Machine-learning estimates for real and hypothetical materials:

We ran ML-r²SCAN on V3Cr on amorphous HfO2 (remark: a learned potential made the glass) and found that its ideal work of separation with unrelaxed surfaces is 3.4 J m-2.
When a crystalline Ni3Nb gate electrode on a-Al2O3 is calculated with ML-r²SCAN (remark: a learned potential made the glass), the ideal work of separation with unrelaxed surfaces is 2.6 J m-2.
When a Sb3Ru gate electrode on a-ZrO2 is calculated with ML-r²SCAN (remark: a learned potential made the glass), the ideal work of separation with unrelaxed surfaces is 0.2 J m-2.
When a Mo3La gate electrode on a-HfO2, with 2 O/nm² at the interface is calculated with ML-r²SCAN (remark: a learned potential made the glass), the ideal work of separation with unrelaxed surfaces is 3.0 J m-2.